Surrogate-model predictions

formula; method; remark; interfacial work of separation [J/m^2]
Ag(100) (Fm-3m) on Ru(0001) (P63/mmc); ML-r²SCAN+rVV10; -; 2.92
TaB(111) (Cmcm) on Ni3Se2(10-11) (R32); ML-r²SCAN+rVV10; -; 2.55
PdCoO2(0001) (R-3m) on CdS(0001)B (P63mc); ML-r²SCAN+rVV10; this method failed a lab check: work of separation; 2.73
LiGa(110) (Fd-3m) on Pd3B(001) (Pnma); ML-r²SCAN+rVV10; -; 2.56
FeRh(100) (Pm-3m) on TmAu(110) (Pm-3m); ML-r²SCAN+rVV10; -; 3.37
Pd3S(001) (Cmcm) on GeF2(100) (P212121); ML-r²SCAN+rVV10; this method failed a lab check: work of separation; 0.82
Nb5Te4(110) (I4/m) on PdCu3(100) (Pm-3m); ML-r²SCAN+rVV10; -; 1.76
P63/mmc Mg(0001) on Fm-3m NaI(110); ML-r²SCAN+rVV10; this method failed a lab check: work of separation; 0.23
CaWO4(001) (I41/a) on Cs2PtCl6(100) (Fm-3m); ML-r²SCAN+rVV10; -; 0.21
NdCd(110) (Pm-3m) on Ca3SiO(100) (Pnma); ML-r²SCAN+rVV10; this method failed a lab check: work of separation; 1.3
Pm-3m BaZrO3(110) on C2/m SrBi2O4(100); ML-r²SCAN+rVV10; -; 0.72
Cr2AlC(0001) (P63/mmc) on ThRh3(111) (Pm-3m); ML-r²SCAN+rVV10; -; 4.93
MnGa(001) (P4/mmm) on SiGe(110) (F-43m); ML-r²SCAN+rVV10; this method failed a lab check: work of separation; 2.95
ThTe(110) (Pm-3m) on Y2Si2O7(110) (C2/m); ML-r²SCAN+rVV10; this method failed a lab check: work of separation; 1.08
ScRh3(111) (Pm-3m) on TaO2(101) (P42/mnm); ML-r²SCAN+rVV10; -; 3.63
Ag(111)–rutile-type ZnF2(100) interface; ML-r²SCAN+rVV10; this method has passed no lab check, and failed one on pairs that react; 0.46
Pd(110) (Fm-3m) on TiN(100) (Fm-3m); ML-r²SCAN+rVV10; -; 2.58
Ba2PbO4(112) (I4/mmm) on BaMg2Bi2(10-11) (P-3m1); ML-r²SCAN+rVV10; -; 1.29
TiW(100) (Fd-3m) [bcc (100)] on Nb3Ge(100) (Pm-3n); ML-r²SCAN+rVV10; -; 4.22
LaNi2(110) (Fd-3m) on NbB2(10-11) (P6/mmm); ML-r²SCAN+rVV10; -; 3.18
ScB2(11-20) (P6/mmm) on GaGeTe(0001) (R-3m); ML-r²SCAN+rVV10; this method failed a lab check: work of separation; 0.74
Na2O(110) (Fm-3m) on Ca3SiO(100) (Pnma); ML-r²SCAN+rVV10; -; 1.31
P-6m2 NbN(10-11) on P-3m1 CaI2(0001); ML-r²SCAN+rVV10; this method failed a lab check: work of separation; 0.59
LaSb5O12(10-14) (R-3m) on La2O3(0001) (P-3m1); ML-r²SCAN+rVV10; -; 1.11
LaSb(100) (Fm-3m) on V8N(100) (P42/mnm); ML-r²SCAN+rVV10; -; 2.44
F-43m CdS(110) on I-42d ZnSnP2(110); ML-r²SCAN+rVV10; -; 1.51
Re(0001)–rutile-type MgF2(100) interface; ML-r²SCAN+rVV10; this method failed a lab check: a work of adhesion's change between two substrates; 0.46
Sc3InN(100) (Pm-3m) on TaN(11-20) (P-62m); ML-r²SCAN+rVV10; -; 3.34
RbBr(110) (Fm-3m) on C(110) (Fd-3m); ML-r²SCAN+rVV10; -; 0.33
P4/n SrBr2(100) on P63/mmc YCuO2(10-10); ML-r²SCAN+rVV10; -; 1.07
Ba(110)–TiO2(101) (anatase type) interface; ML-r²SCAN+rVV10; this method failed a lab check: a work of adhesion's change between two substrates; 1.79
Pt(001) on NbSi2(11−21) (C40 structure); ML-r²SCAN+rVV10; this method has passed no lab check, and failed one on pairs that react; 4.8